Formula; Symmetry; Functional; Plasma energy ħω_p [eV]
Ni7GaAs2Te2; I4/mmm; ML-r²SCAN; 4.29